Estimates for ideal, clean interfaces

Pm$\bar{3}$m ZrIr$_3$(111) deposited on P4/nmm CaHI(001) by ML-r²SCAN+rVV10 (remark: this method failed a lab check: work of separation) => ideal work of separation (W$_{sep}$) 0.58 J m-2
R3m InSe(0001) deposited on R$\bar{3}$m RbHoO$_2$(0001) by ML-r²SCAN+rVV10 => ideal work of separation (W$_{sep}$) 0.26 J m-2
P4/mmm CoPt(101) on Fm-3m AcH2(111) by ML-r²SCAN+rVV10 => ideal work of separation (W$_{sep}$) 2.6 J m-2
Pnma Fe3C(010) on Pnma NiGe(001) by ML-r²SCAN+rVV10 => ideal work of separation (W$_{sep}$) 3.34 J m-2